TiW4C5 (space group R-3m), (10-14) surface; ML-r2SCAN; work function 4.5 eV